# Predictions of a model fitted to DFT for real and hypothetical materials (not simulated directly)

compound & space group & system & method & remark & result \\
\hline
Al$_{2}$Te & P$\bar{3}$m1, trigonal & (0001) surface plane & ML-r²SCAN+rVV10 & - & surface formation energy 0.23 J m⁻² \\
Na$_{2}$NbIO$_{7}$ & Imma, orthorhombic & (110) surface plane & ML-r2SCAN & - & surface formation energy 0.90 J m⁻² \\
a-ZrO$_{2}$/NbSi$_{3}$ interface & - & - & ML-r2SCAN & a learned potential made the glass & unrelaxed W$_{sep}$ 1.74 J m⁻² \\
magnesium silicide & Fm$\bar{3}$m, cubic & (331) surface plane, from the bulk band edges & ML-r2SCAN & - & VBM depth below vacuum 3.79 eV \\
YbBi$_{2}$O$_{4}$F & P4/mmm, tetragonal & at a temperature of 300 K & ML-r2SCAN & - & lattice thermal conductivity κ$_{l}$ in the absence of isotopic disorder 6.4 W/(m K) \\
BaAgPO4 & P21/c & - & ML-r2SCAN & - & modulus of rigidity (G) 22.4 GPa \\
P$\bar{3}$m1 CaMg$_{2}$N$_{2}$ (0001)/F$\bar{4}$3m BeS (110) junction & - & - & ML-r²SCAN+rVV10 with HSE06 band edges & - & valence-band edge of CaMg$_{2}$N$_{2}$ above that of BeS 2.35 eV \\
amorphous In59B24P17 oxide & - & - & ML-r²SCAN+rVV10 & a learned potential made the glass & formation energy E$_{f}$ -2.14 eV atom⁻¹ \\